# Output of a DFT surrogate for real and hypothetical materials (not calculations)

According to ML-r2SCAN+rVV10 with HSE06 band edges, GeO2(100) (rutile type) covered by Cd(0001) has an electron barrier of -0.32 eV.
According to ML-r2SCAN+rVV10 with HSE06 band edges, rhombohedral oxyfluoride-type YOF(0001) covered by NiAl(110) has an electron barrier of 2.77 eV.
At the ML-r2SCAN+rVV10 with HSE06 band edges level, β-YF3-type YF3(001) covered by Be(0001) shows an electron barrier of 4.17 eV.
According to ML-r2SCAN+rVV10 with HSE06 band edges, Sr-terminated orthorhombic perovskite-type SrHfO3(010) covered by Cr(110) has an electron barrier of 1.84 eV.
At the ML-r2SCAN+rVV10 with HSE06 band edges level, wolframite-type ZnWO4(010) covered by Pt3Sn(111) shows an electron barrier of 0.99 eV.
According to ML-r2SCAN+rVV10 with HSE06 band edges, rock salt-type LiCl(001) covered by Os(0001) has an electron barrier of 4.29 eV.
At the ML-r2SCAN+rVV10 with HSE06 band edges level, rutile-type MgF2(110) covered by Pb(001) shows an electron barrier of 2.34 eV.
At the ML-r2SCAN+rVV10 with HSE06 band edges level, wurtzite-type AlN(11−20) covered by Rh(001) shows an electron barrier of 3.32 eV.